Formula  Functional  Remark  Valence offset (film less substrate) [eV]
cubic C(100) covered by RbF(100), lattice match 2  ML-r²SCAN+rVV10 with HSE06 band edges  -  -0.99
SrTiTe3(100) (Pm-3m) covered by Cs2HgO2(001)  ML-r²SCAN+rVV10 with HSE06 band edges  -  -0.28
MgSb2O6(001) covered by Ca4Sb2O(001)  ML-r²SCAN+rVV10 with HSE06 band edges  -  3.04
Pnma SrCaSn(100) on Fd-3m C(100)  ML-r²SCAN+rVV10 with HSE06 band edges  -  1.19
SrIn2P2(0001) covered by KBr(100)  ML-r²SCAN+rVV10 with HSE06 band edges  -  -3.59
Cmcm Al2TiO5(010) on I4/mcm Ba3SiO5(001)  ML-r²SCAN+rVV10 with HSE06 band edges  -  -2.29
MoO3(100) covered by InGaO3(11-20)  ML-r²SCAN+rVV10 with HSE06 band edges  -  2.08
InSe(0001) (P63/mmc) covered by BaO(100)  ML-r²SCAN+rVV10 with HSE06 band edges  -  0.72
hexagonal CuAlO2(10-10) covered by hexagonal GaN(11-20)  ML-r²SCAN+rVV10 with HSE06 band edges  -  -0.41
LaFeO3(110) covered by TiO2(101) (P42/mnm)  ML-r²SCAN+rVV10 with HSE06 band edges  -  -0.06
Li2AgSb(110) covered by Ge(100), lattice match 3  ML-r²SCAN+rVV10 with HSE06 band edges  -  -0.32
RuAs2(101) covered by cubic CsPbBr3(100)  ML-r²SCAN+rVV10 with HSE06 band edges  -  -0.14
Si(100) covered by RbPrSe2(10-11)  ML-r²SCAN+rVV10 with HSE06 band edges  4f levels left out  -1.19
Ag3PS4(100) covered by AgInSe2(101)  ML-r²SCAN+rVV10 with HSE06 band edges  -  0.46
Ag2ZnSiS4(010) covered by BeTe(110)  ML-r²SCAN+rVV10 with HSE06 band edges  -  1.27
C2/m Gd3BiO3(20-1) on P63/mmc MoSe2(0001), fit 2  ML-r²SCAN+rVV10 with HSE06 band edges  4f levels left out  1.37
F-43m SiGe(110) on Fm-3m LiCl(100)  ML-r²SCAN+rVV10 with HSE06 band edges  -  3.32
Cu3NbSe4(100) covered by SrMnO3(111)  ML-r²SCAN+rVV10 with HSE06 band edges  -  -0.48
InGaP2(001) [zincblende (100)] covered by Ca3Ti2O7(100)  ML-r²SCAN+rVV10 with HSE06 band edges  -  -2.72
Ba3W2O9(01-12) covered by K2PdCl6(110)  ML-r²SCAN+rVV10 with HSE06 band edges  -  -0.81
P21/c Ca3WO6(10-1) on Fd-3m Si(110), fit 3  ML-r²SCAN+rVV10 with HSE06 band edges  -  -3.71
SnO2(100) covered by Ba2SnO4(001), lattice match 2  ML-r²SCAN+rVV10 with HSE06 band edges  -  2.60
Cs2TeCl6(110) covered by Bi2Te3(0001)  ML-r²SCAN+rVV10 with HSE06 band edges  -  1.63
cubic CdS(110) covered by NaMgAs(001)  ML-r²SCAN+rVV10 with HSE06 band edges  -  1.44